Read every value below as a machine-learned estimate of what the stated method would give, not as a calculation or measurement. Some random noise has been added.

Next is an interface between Lu (hcp) and Si (001) containing gallium on a host lattice site (remark: an idealized interface), where ML-r2SCAN puts the segregation energy at -1.3 eV.
In this work, the segregation energy per atom (most stable interface position minus a position inside the semiconductor) for interstitial molybdenum at the Ge (001) face beneath a layer of YB2 (relaxed from COD 1510853) (remark: an idealized interface) at the ML-r2SCAN level is about -1.9 eV.
Checked the ML-r2SCAN interfacial dopant segregation energy for indium substituting for Si at the junction of La and SiGe (001) (remark: an idealized interface) and got -1.2 eV.
Note on an interstitial niobium atom at the junction of TaAl3 and Si (001) (remark: an idealized interface): interface segregation energy with ML-r2SCAN is about -2.5 eV.
Applied to the zirconium interstitial at the plane of contact between Sc and Ge (111) (remark: an idealized interface), ML-r2SCAN gives the solute segregation energy (energy with the dopant at its preferred interface site less that with it in the semiconductor) as -2.0 eV.
Note on an extra vanadium atom between lattice sites located at the Ge (111)/Sn (white tin) boundary (remark: an idealized interface): interface segregation energy (lowest-energy interface site minus semiconductor bulk site) with ML-r2SCAN is -2.9 eV.
As for the Pt2Ge/Si (001) interface with titanium at an interstitial site (remark: an idealized interface), the bulk-to-interface segregation energy with ML-r2SCAN comes out at -2.3 eV.
For the interfacial dopant segregation energy for an extra titanium atom between lattice sites placed at the Zr5Si3 (Mn5Si3 type)-on-Si (111) interface (remark: an idealized interface), the ML-r2SCAN value is -2.5 eV.
Evaluating the best-site segregation energy for the Zr2Si (relaxed from COD 2310931)/SiGe (110) heterointerface hosting interstitial silver (remark: an idealized interface) with ML-r2SCAN gives about -2.1 eV.
For an interstitial palladium atom at the buried interface of Cu (fcc)-covered SiGe (110) (remark: an idealized interface), the interfacial segregation energy expected from ML-r2SCAN is -1.5 eV.
According to ML-r2SCAN, the segregation energy (dopant energy at the best interface site minus that inside the semiconductor) for one chlorine atom in an interstitial position in the interfacial region of Cr3Si (A15)/Si (001) (remark: an idealized interface) equals -1.9 eV.
Q: What is the ML-r2SCAN interface segregation energy (referenced to the dopant inside the semiconductor, negative if the best interface site attracts it) for the Re/Ge (110) heterointerface hosting one manganese atom in an interstitial position (remark: an idealized interface)? A: about -2.9 eV.
